# Learned estimates of DFT results for possibly hypothetical materials (not first-principles results)

zinc thioindate (P2/m) / ML-r2SCAN, quasi-harmonic to first order / r2SCAN-calculated average linear thermal expansivity at T = 300 K 10.1 ×10⁻⁶ K⁻¹